Estimates, from a fitted model

ML-estimated fundamental gap [electronvolts]
Cs4Bi2CdBr12 2.6
B0.23Ga0.77As0.2P0.8 1.9
SrAs2S4 2.3
KSbTe2 0.50
BiY2P3O12 4.6
AuSn0.5Ge0.5O2 1.6
Na3ErV2O8 3.5
K2Bi8S13 1.1
BaSiAg2SO3 2.6
Tb(InO2)3 3.2
Co1.7977Zn0.588Fe0.5993O4 1.4
Rb3NaCr2O8 2.9
Pr3Co0.8Fe4.2O12 1.7
Li0.95Zn0.05Ge1.76Ga0.24N3 3.7
Mg1.7Cr1.3O4 2.5
BaCaCdMoO6 2.8
Ba4InLiSe6 2.5
Na3Ga3Ge7Se20 2.4
Cs2SnI4.81Cl1.19 1.6
I4/mcm K2InGaSe4 2.6
Cs2TeBr4Hg2 2.8
TbY(IO4)2 3.8
NiO0.96Cl0.04 3.7
In0.53Ga0.37Al0.1As0.9P0.1 1.1